Within an ML model of the study of a defect (r²SCAN, against HSE06's band edges), the point defect Al_i in InSb (#216) (remark: further charges may be stable) is found to have a defect's formation energy in mid-gap, under the growth that favours it of 1.6 eV.
The point defect Sn_Bi in Bi4As2Se3 (#164) was studied in an ML model of the study of a defect (r²SCAN+rVV10, against HSE06's band edges) (remark: further charges may be stable), where its defect's formation energy in mid-gap, under the growth that favours it equals 0.3 eV.
Within ML-r²SCAN+rVV10 with HSE06 band edges, Al on Mg's site in MgO (P4/nmm) (in the growth that favours it most) (remark: further charges may be stable) is found to have a formation energy with Fermi level in mid gap of -0.6 eV.
An Er atom occupying a Rh lattice site in Sc3RhS6 (#148) (in the growth limit that most favours this defect) was studied in ML-r²SCAN with HSE06 band edges (remark: further charges may be stable), where its formation energy with Fermi level in mid gap equals 0.6 eV.
The point defect Bi_Se in Bi2Se3 (#62) (Δμ at the growth limit of lowest defect ΔHf) was studied in ML-r²SCAN+rVV10 with HSE06 band edges (remark: further charges may be stable), where its formation energy with Fermi level in mid gap equals 0.8 eV.
Within ML-r²SCAN with HSE06 band edges, Fe vacancy in Li2Y2FeS5 (P21/m) (in the growth that favours it most) (remark: further charges may be stable) is found to have a formation energy with Fermi level in mid gap of 0.5 eV.
The point defect Va_Te in Ag2CdSiTeSe3 (#8) (Δμ at the growth limit of lowest defect ΔHf) was studied in ML-r²SCAN+rVV10 with HSE06 band edges (remark: further charges may be stable), where its formation energy with Fermi level in mid gap equals 1.5 eV.
Within ML-r²SCAN with HSE06 band edges, Co on Zn's site in ZnBe2Se3 (Cc) (in the growth that favours it most) (remark: further charges may be stable) is found to have a formation energy with Fermi level in mid gap of 0.2 eV.
The point defect Sb_Sn in MgBeSn2As4 (#82) was studied in an ML model of the study of a defect (r²SCAN+rVV10, against HSE06's band edges) (remark: further charges may be stable), where its defect's formation energy in mid-gap, under the growth that favours it equals 0.8 eV.
La vacancy in LaInO3 (Pna21) (in the growth that favours it most) was studied in ML-r²SCAN with HSE06 band edges (remark: further charges may be stable), where its formation energy with Fermi level in mid gap equals 2.2 eV.
The point defect O_As in Mg3Ga8As10 (#156) (Δμ at the growth limit of lowest defect ΔHf) was studied in ML-r²SCAN with HSE06 band edges (remark: further charges may be stable), where its formation energy with Fermi level in mid gap equals 2.4 eV.
The point defect Ga_Al in ordered Al0.75Ga0.25As (#215) (Δμ at the growth limit of lowest defect ΔHf) was studied in ML-r²SCAN+rVV10 with HSE06 band edges (remark: further charges may be stable), where its formation energy with Fermi level in mid gap equals 0.0 eV.
The point defect Au_Al in AuAlTeSe (#9) (Δμ at the growth limit of lowest defect ΔHf) was studied in ML-r²SCAN+rVV10 with HSE06 band edges (remark: further charges may be stable), where its formation energy with Fermi level in mid gap equals 1.3 eV.
The point defect Al_Ge in Li2CaGeO4 (#121) (Δμ at the growth limit of lowest defect ΔHf) was studied in ML-r²SCAN with HSE06 band edges (remark: further charges may be stable), where its formation energy with Fermi level in mid gap equals -0.1 eV.
Interstitial H in MgAs2O6 (P63/mcm) was studied in an ML model of the study of a defect (r²SCAN, against HSE06's band edges) (remark: further charges may be stable), where its defect's formation energy in mid-gap, under the growth that favours it equals 0.4 eV.
Ni on S's site in MoS2 (R3m) (in the growth that favours it most) was studied in ML-r²SCAN+rVV10 with HSE06 band edges (remark: further charges may be stable), where its formation energy with Fermi level in mid gap equals 1.9 eV.